formula; theory; grain boundary segregation free energy [eV]
Pt in Ti at 650 K; ML-DFT (r2SCAN); -0.42
Bi dissolved in Cu at 900 K; ML-DFT (r2SCAN); -1.00
Bi-doped hcp-Co at 700 K; ML-DFT (r2SCAN); -0.95
Al dissolved in Ta at 500 K; ML-DFT (r2SCAN); -0.61
Fe dissolved in Ag at 750 K; ML-DFT (r2SCAN); -0.10
C dissolved in Ni at 900 K; ML-DFT (r2SCAN); -0.79
Tc dissolved in Mo at 800 K; ML-DFT (r2SCAN); -0.34
Ga in Al at 400 K; ML-DFT (r2SCAN); -0.24
Ti dissolved in Ru at 800 K; ML-DFT (r2SCAN); -0.28
B-doped hcp-Co at 700 K; ML-DFT (r2SCAN); -1.29
Ca in Pd at 450 K; ML-DFT (r2SCAN); -0.63
Sc in Al at 650 K; ML-DFT (r2SCAN); -0.37
Au dissolved in Ru at 850 K; ML-DFT (r2SCAN); -0.68
Mg dissolved in W at 750 K; ML-DFT (r2SCAN); -0.74
Mg dissolved in Ag at 600 K; ML-DFT (r2SCAN); -0.14
Ti in Cu at 800 K; ML-DFT (r2SCAN); -0.42
Zr dissolved in Mo at 900 K; ML-DFT (r2SCAN); -0.58
O dissolved in Al at 450 K; ML-DFT (r2SCAN); -0.35
Fe in Cu at 400 K; ML-DFT (r2SCAN); -0.16
Zr in Ta at 400 K; ML-DFT (r2SCAN); -0.55
La dissolved in Ag at 550 K; ML-DFT (r2SCAN); -0.94
Ca-doped hcp-Co at 600 K; ML-DFT (r2SCAN); -1.37
Ti in Pd at 600 K; ML-DFT (r2SCAN); -0.02
Tc in Ag at 850 K; ML-DFT (r2SCAN); -0.03
Al in Pt at 600 K; ML-DFT (r2SCAN); -0.01
Mo dissolved in Ni at 550 K; ML-DFT (r2SCAN); -0.28
Zr in Al at 900 K; ML-DFT (r2SCAN); -0.42
Ru in hcp Co at 850 K; ML-DFT (r2SCAN); -0.20
Zr in Pt at 750 K; ML-DFT (r2SCAN); -0.16
N dissolved in Rh at 500 K; ML-DFT (r2SCAN); -0.93
Li dissolved in Cu at 750 K; ML-DFT (r2SCAN); -0.23
Zr dissolved in Co at 900 K; ML-DFT (r2SCAN); -0.97